Estimates, from a fitted model

# ML-estimated band gap [electron-volts]; ML-estimated compression modulus [gigapascals]; ML-estimated formation enthalpy [eV/atom]; ML-estimated Debye temperature θ_D [K]
LaSrCuO$_3$: 3.1 88 -2.74 320
P4/mnc Cs6SeBr4: 3.9 13.8 -1.85 130
MoTe$_{1.2}$Se$_{0.8}$: 1.2 43.1 -0.49 220
CsGdV$_4$O$_{12}$: 2.6 54 -2.65 310
In$_{0.63}$Ga$_{0.37}$P: 1.8 75 -0.41 340
BaCs$_2$GeSe$_2$S$_2$: 3.1 20.6 -1.45 150
CsAgMoO$_4$: 3.3 29.3 -1.74 170
TiSeO: 0.51 51 -2.18 300
Tl$_2$Hg$_6$S$_7$ (P4$_2$nm, #102): 1.9 30.0 -0.28 130
LiCu$_3$MnB$_3$O$_9$: 2.0 104 -1.93 470
CAlSi$_{0.5}$Ti$_{1.5}$O$_6$: 3.2 127 -2.81 610
Zn$_{0.86}$Mn$_{0.14}$S: 3.5 74 -1.02 320
ZnFe$_2$S$_4$: 0.71 75 -0.69 340
AlN$_{0.8}$Te$_{0.2}$: 3.1 135 -1.32 570
InAgTa$_2$Se$_6$: 0.65 53 -0.68 180
Y0.16Al0.84N: 4.7 174 -1.64 730
AlAs$_{0.3}$P$_{0.7}$: 2.2 85 -0.76 470
BaMnF9: 2.7 26.4 -2.47 240
P-3m1 Cd2.9Zn0.1Sb2: 0.34 44.4 -0.08 150
K$_3$Ga$_3$Sn$_7$Se$_{20}$: 2.0 22.3 -0.68 170
CsRb(AsSe4)2: 1.9 14.1 -0.50 150
RbH$_3$C$_2$S$_3$: 3.9 10.7 -0.26 200
Y3Ag9Pb2Se9S2: 1.1 53 -0.78 180
MoSeO$_6$: 3.0 32.2 -1.28 320
CsNiSbSe$_3$ (Cmcm, #63): 0.8 21.2 -0.62 150
Zn$_2$Si: 0.9 77 -0.06 410
Y$_2$V$_2$IO$_9$: 3.1 105 -2.85 390
Sr$_{1.8}$Ba$_{0.2}$ZnS$_3$: 3.2 54 -1.94 290
Bi$_{0.95}$La$_{0.05}$FeO$_3$: 2.3 110 -1.55 320
BaHfCe$_2$O$_6$: 2.8 119 -3.73 360
Pb1.9Mn1.1O4: 1.4 63 -1.53 250
Bi$_{0.3}$ISb$_{0.7}$Se: 1.5 22.3 -0.30 140